hexagonal Ti (P63/mmc), dilute W dopant by ML-DFT-r2SCAN → solution enthalpy referenced to the pure solute element 0.75 eV